Learned estimates of DFT results for real and hypothetical materials (not calculations)

Compound & Symmetry & Theory & Direct absorption at 589 nm [per μm] \\
\hline
Ag$_{2}$O$_{3}$Sr$_{2}$ & No. 9 & ML-r2SCAN shifted to the HSE06 gap & 0 \\
HRb$_{3}$Te & No. 221 & ML-r2SCAN shifted to the HSE06 gap with spin–orbit coupling & 0 \\